ML-r2SCAN gives the neutral point defect V_Si in iridium silicide Ir3Si4 in Pnma, No. 62 (Si-rich limit) an E_f of 1.67 eV.